Calculated results with some random noise added

bixbyite Y2O3, vacancy left by a missing O atom with Hf at a site normally held by Y as its nearest neighbour | approximate HSE06 | ε(+2/+1) − E_V 3.76 eV
monoclinic ZrO2, Si substituting for Zr paired with the La_Zr substitutional defect at nearest-neighbour distance | approximate HSE06 (remark: the host may rearrange around La_Zr–Si_Zr(+1); the host may rearrange around La_Zr–Si_Zr(+2)) | transition level above valence band (+2/+1) 0.34 eV
β-Ga2O3, F_O-Mg_Ga pair | approximate HSE06 | transition level for +1/0 relative to the VBM 0.37 eV
C (Fd-3m), one S atom in place of a host C atom directly beside the Ge-on-C substitution | approximate HSE06 | transition level for 0/-1 relative to the VBM 5.64 eV
HfZrO4 (Pc), Si on Hf's site next to W on Hf's site, an ordered alloy | approximate HSE06 | ε(+1/0) above the valence band maximum 4.05 eV
α-Al2O3, Zn substituting for Al beside a Hf_Al substitution | approximate HSE06 | transition level for +1/0 relative to the VBM 0.8 eV
HfO2 (Pca21), Ta on the Hf site | approximate HSE06 | location of ε(0/-1) above the valence band edge 5.06 eV
beta-Si3N4, Ge on Si's site next to Ge on Si's site | approximate HSE06 | transition level above valence band (0/-2) 4.3 eV
4H-SiC, nearest-neighbour pair of the S_C substitutional defect and the Ge-on-Si substitution | approximate HSE06 | +2/+1 ionization level above the VBM 2.88 eV
HfSiO4 (I41/amd), Al substituting for Si with Y on the Hf sublattice as its nearest neighbour | approximate HSE06 | E(-1/-2) − E_VBM 1.32 eV
wurtzite GaN (P63mc), single Mn atom replacing Ga in the first coordination shell of substitutional Zn on the Ga site | approximate HSE06 | thermodynamic charge transition level (-1/-2) from the valence band 2.06 eV
hexagonal GeO2, complex of a germanium vacancy and a H_i interstitial | approximate HSE06 (remark: v_Ge–H_i can rearrange into a lower defect) | thermodynamic charge transition level (0/-1) from the valence band 3.25 eV